Ga$_{22}$Ni$_{17}$Se$_{61}$ glass (at.%); ML-r2SCAN with HSE06's shift (remark: a learned potential made the glass; this method failed a lab check); estimated Tauc-plot optical bandgap 1.50 eV
Zr$_{49}$Te$_{51}$ glass (at.%); ML-r2SCAN with HSE06's shift (remark: a learned potential made the glass; this method failed a lab check); estimated Tauc-plot optical bandgap 2.16 eV
Si$_{0.68}$Al$_{0.24}$La$_{0.08}$O$_{0.36}$N$_{0.98}$ glass; ML-r2SCAN with HSE06's shift (remark: a learned potential made the glass; this method failed a lab check); estimated Tauc-plot optical bandgap 4.68 eV
amorphous Sb33In17Te50; ML-r2SCAN with HSE06's shift (remark: a learned potential made the glass; this method failed a lab check); estimated Tauc-plot optical bandgap 0.50 eV
amorphous Ta62Ni38 oxide; ML-r2SCAN with HSE06's shift (remark: a learned potential made the glass; this method failed a lab check); estimated Tauc-plot optical bandgap 4.56 eV
Ga$_{0.85}$Y$_{0.15}$O$_{1.02}$N$_{0.32}$ glass; ML-r2SCAN with HSE06's shift (remark: a learned potential made the glass; this method failed a lab check); estimated Tauc-plot optical bandgap 3.20 eV
Si$_{0.58}$B$_{0.42}$O$_{0.62}$N$_{0.78}$ glass; ML-r2SCAN with HSE06's shift (remark: a learned potential made the glass; this method failed a lab check); estimated Tauc-plot optical bandgap 4.86 eV
amorphous Al78Sc22 oxynitride with 18% N; ML-r2SCAN with HSE06's shift (remark: a learned potential made the glass; this method failed a lab check); estimated Tauc-plot optical bandgap 4.85 eV
amorphous Sb34As17Se49; ML-r2SCAN with HSE06's shift (remark: a learned potential made the glass; this method failed a lab check); estimated Tauc-plot optical bandgap 1.13 eV
Bi$_{2}$O$_{3}$–TeO$_{2}$–HfO$_{2}$ glass (40.8 mol% Bi$_{2}$O$_{3}$, 39.4 mol% TeO$_{2}$, 19.7 mol% HfO$_{2}$); ML-r2SCAN with HSE06's shift (remark: a learned potential made the glass; this method failed a lab check); estimated Tauc-plot optical bandgap 3.44 eV
La$_{2}$O$_{3}$–Y$_{2}$O$_{3}$–TiO$_{2}$ glass (57 mol% La$_{2}$O$_{3}$, 29.9 mol% Y$_{2}$O$_{3}$, 13.1 mol% TiO$_{2}$); ML-r2SCAN with HSE06's shift (remark: a learned potential made the glass; this method failed a lab check); estimated Tauc-plot optical bandgap 4.73 eV
amorphous Pt69Mg23Ca8 oxynitride with 59% N; ML-r2SCAN with HSE06's shift (remark: a learned potential made the glass; this method failed a lab check); estimated Tauc-plot optical bandgap 2.74 eV
SnO$_{2}$–MgO–HfO$_{2}$ glass (55 mol% SnO$_{2}$, 24 mol% MgO, 21 mol% HfO$_{2}$); ML-r2SCAN with HSE06's shift (remark: a learned potential made the glass; this method failed a lab check); estimated Tauc-plot optical bandgap 3.26 eV
amorphous Y32Ag18S50; ML-r2SCAN with HSE06's shift (remark: a learned potential made the glass; this method failed a lab check); estimated Tauc-plot optical bandgap 2.59 eV
MgO–Al$_{2}$O$_{3}$–SiO$_{2}$–SrO glass (50.9 mol% MgO, 21.2 mol% Al$_{2}$O$_{3}$, 20.6 mol% SiO$_{2}$, 7.3 mol% SrO); ML-r2SCAN with HSE06's shift (remark: a learned potential made the glass; this method failed a lab check); estimated Tauc-plot optical bandgap 5.26 eV
Sb$_{32}$Te$_{22}$Se$_{46}$ glass (at.%); ML-r2SCAN with HSE06's shift (remark: a learned potential made the glass; this method failed a lab check); estimated Tauc-plot optical bandgap 0.95 eV
amorphous Si71B15Y14 oxynitride with 20% N; ML-r2SCAN with HSE06's shift (remark: a learned potential made the glass; this method failed a lab check); estimated Tauc-plot optical bandgap 5.46 eV
TiO$_{2}$-GeO$_{2}$ glass (molar ratio 82:18); ML-r2SCAN with HSE06's shift (remark: a learned potential made the glass; this method failed a lab check); estimated Tauc-plot optical bandgap 4.10 eV
amorphous Si63Sr30Zr7 oxynitride with 50% N; ML-r2SCAN with HSE06's shift (remark: a learned potential made the glass; this method failed a lab check); estimated Tauc-plot optical bandgap 3.98 eV
Ga$_{18}$Ge$_{33}$As$_{19}$Se$_{30}$ glass (at.%); ML-r2SCAN with HSE06's shift (remark: a learned potential made the glass; this method failed a lab check); estimated Tauc-plot optical bandgap 0.76 eV
Si$_{6}$Se$_{19}$S$_{75}$ glass (at.%); ML-r2SCAN with HSE06's shift (remark: a learned potential made the glass; this method failed a lab check); estimated Tauc-plot optical bandgap 2.17 eV
amorphous In34Se53Te13; ML-r2SCAN with HSE06's shift (remark: a learned potential made the glass; this method failed a lab check); estimated Tauc-plot optical bandgap 1.15 eV
amorphous Al51Cu27Sr22 oxide; ML-r2SCAN with HSE06's shift (remark: a learned potential made the glass; this method failed a lab check); estimated Tauc-plot optical bandgap 4.16 eV
Hf$_{0.66}$Y$_{0.34}$O$_{0.73}$N$_{0.73}$ glass; ML-r2SCAN with HSE06's shift (remark: a learned potential made the glass; this method failed a lab check); estimated Tauc-plot optical bandgap 3.23 eV